CuCd2MnS4 (space group I-42m); ML-DFT-r2SCAN; E_f: -0.7 eV atom⁻¹
AuRb4Cl3 (space group Cmmm); ML-r2SCAN+rVV10; E_f: -1.7 eV atom⁻¹
Ga15Sc8Hf16 (space group I4/mmm); ML-DFT-r2SCAN; E_f: -0.5 eV atom⁻¹
KCu4P3O12 (space group Aem2); ML-r2SCAN+U; E_f: -1.9 eV atom⁻¹
CuIrCa4 (space group C2/c); ML-DFT-r2SCAN; E_f: -0.2 eV atom⁻¹
Cu3VO6 (space group Cmc21); ML-r2SCAN+U; E_f: -1.3 eV atom⁻¹
Ta2CdO6 (space group P-31m); ML-r2SCAN+rVV10; E_f: -2.8 eV atom⁻¹
Nb2Pd3Si3 (space group Pmmm); ML-DFT-r2SCAN; E_f: -0.5 eV atom⁻¹
NiTl2TeO5 (space group P2/m); ML-r2SCAN+U; E_f: -1.1 eV atom⁻¹
MnFeSn (space group P-3m1); ML-DFT-r2SCAN; E_f: 0.1 eV atom⁻¹
Ga4HgSb4S (space group Cm); ML-DFT-r2SCAN; E_f: -0.3 eV atom⁻¹
Ga3Sc4Mg2Ge (space group P-4m2); ML-DFT-r2SCAN; E_f: -0.5 eV atom⁻¹
Zn3Rh2Ca (space group P6/mmm); ML-DFT-r2SCAN; E_f: -0.5 eV atom⁻¹
Pt2Zn3Be8ScY2 (space group Amm2); ML-DFT-r2SCAN; E_f: -0.5 eV atom⁻¹
C14H12BrNO (space group P-1); ML-r2SCAN+rVV10; E_f: -0.1 eV atom⁻¹
GaTlSe3 (space group P2_1/c); ML-r2SCAN+rVV10; E_f: -0.5 eV atom⁻¹